We used a machine-learned model to estimate what the named method would give for every value below; these are not calculations or measurements. Some random noise has been added.

Method: ML-r²SCAN+rVV10; property: relaxed separation energy per unit area; structure: Sb(0001) deposited over an amount of H equivalent to 2.12 ML on bixbyite-type Sc2O3(110) (remark: this method failed a lab check: a work of adhesion's change between two substrates); value: 0.4 J/m^2.
Estimated relaxed film-substrate work of separation for Cu(111) in contact with rutile-type RuO2(110) across an interface containing an amount of Mn equivalent to 0.40 ML (remark: this method has passed no lab check, and failed one on pairs that react) (ML-r²SCAN+rVV10): 2.5 J/m^2.
For Au(001) on rock salt-type VN(110) with Zr at a dose of 1.1e15 cm^-2 trapped beneath the film (remark: not checked against measurements), the interfacial work of separation expected from ML-r²SCAN is 3.5 J/m^2.
This section concerns a complex of a Mg atom occupying a Si lattice site and a Ti atom occupying a Si lattice site in 3C-silicon carbide, whose binding energy of the complex for neutral defects (positive if bound) in ML-HSE is 0.2 eV.
The ML-HSE binding energy (positive if they attract) (between neutral defects) for a complex of Mn replacing Zr and C replacing Hf in ordered Hf$_{0.5}$Zr$_{0.5}$O$_2$ (Pc, ordered alloy) is 0.1 eV.
If you need the binding energy (neutral defects, positive means attraction) for the Cu-Be pair (Cu_{Ge}–Be_{Ge}) in diamond-cubic germanium, ML-HSE gives about 0.42 eV.
Estimated segregation energy (minimum dopant energy over interface sites minus its energy within the semiconductor) for a single S atom replacing Si at the plane of contact between ZrGe2 (C49) and SiGe(110) (remark: an idealized interface) (ML-r²SCAN): -2.10 eV.
For a pair made of vanadium on the Sn site and a Pd interstitial in rutile SnO2 (P4_2/mnm, no. 136), ML-HSE gives the binding energy (positive if they attract) (between neutral defects) as 1.0 eV.
We report the ML-r²SCAN+rVV10 interfacial work of separation for an interface holding F at 11.1 atoms per nm² between Cu(001) and FeSi-type CoSi(110) (remark: this method has passed no lab check, and failed one on pairs that react) as 0.5 J/m^2.
System: the (P_Y–B_i) defect complex in cubic Y2O3; functional: ML-HSE; pair binding energy (neutral defects, positive = bound): about 3.84 eV.
